* a-Si0.57Al0.39Sc0.04O0.949N0.557: ML-HSE06 (remark: a learned potential made the glass) predicted electronic gap counting tail states 4.25 eV
* Au (gold) in Fm-3m, single yttrium impurity atom: ML-r2SCAN impurity solution energy relative to its pure element -2.72 eV
* In0.1875Ga0.8125P0.8125Sb0.1875/ZnSe0.9375Te0.0625 on GaAs(110): ML-HSE06 with spin–orbit coupling (remark: this method failed a lab check) conduction band offset (second layer relative to the first layer) -0.17 eV
* Au(110)/1L BiOCl: ML-r2SCAN+rVV10 with HSE06 band edges (remark: this method failed a lab check) n-type Schottky barrier -0.09 eV